At the ML-r2SCAN level, a dilute Mg impurity in yttrium (Y) (Im-3m, No. 229) shows an impurity solution energy relative to its pure element of -0.03 eV.
According to ML-r2SCAN, KCuTeSe5 (P21/m) has a hole effective mass of 1.40 m0.
At the ML-r2SCAN+rVV10 level, the Hf(0001)/cubic perovskite-structured KTaO<sub>3</sub>(110) interface (remark: this method failed a lab check) shows a reversible work per unit area to separate the interface into two free surfaces of 2.20 J m-2.
At the ML-r2SCAN level, amorphous Si<sub>0.77</sub>Al<sub>0.12</sub>B<sub>0.11</sub>O<sub>1.49</sub>N<sub>0.263</sub> (remark: a learned potential made the glass) shows a static k value of 4.57.
According to ML-r2SCAN, Zn12Co5Mg31 (C2) has a predicted bandgap energy of 0.00 eV.
According to ML-r2SCAN, a (11-23) slab of Li<sub>15</sub>Nb<sub>16</sub>O<sub>48</sub> (R3, No. 146) has a specific surface energy of 0.88 J m-2.
At the ML-r2SCAN+rVV10 level, CsZnScS<sub>3</sub> (Cmcm, No. 63) shows an effective mass of electrons of 1.01 m0.
At the ML-r2SCAN level, zinc fluoride (ZnF<sub>2</sub>) (I-42d, No. 122) (temperature: 300) shows a mean κ<sub>lat</sub> at 300 K with no phonon–isotope scattering (r2SCAN phonon BTE) of 2.44 W/m·K.
According to ML-evGW0, Mg<sub>5</sub>Be<sub>6</sub>Zn<sub>4</sub>Se<sub>9</sub>S<sub>6</sub> (Cm, No. 8) has a predicted bandgap energy of 4.57 eV.
At the ML-r2SCAN with HSE06 band edges level, a hydrogen interstitial in ZnCuSF (P4/nmm, No. 129) (remark: further charges may be stable) shows a (0/-) thermodynamic transition level above the valence band edge of 1.28 eV.
At the ML-r2SCAN with hybrid band edges level, amorphous Ti0.8Hf0.2O2 on InAlAs2 (remark: a learned potential made the glass; this method failed a lab check) shows a CBO (Ti<sub>0.8</sub>Hf<sub>0.2</sub>O<sub>2</sub> relative to InAlAs<sub>2</sub>) of 0.53 eV.
According to ML-r2SCAN, RbPt<sub>3</sub>In<sub>5</sub>Ga (Pmmn, No. 59) has an ω<sub>p</sub> of 4.27 eV.